Values estimated by a neural network for real and hypothetical materials.

When a neutral vacancy on the B sublattice in AlRh3B (space group Pm-3m) (B-rich limit) is calculated with ML-r²SCAN, the E_f is 0.73 eV.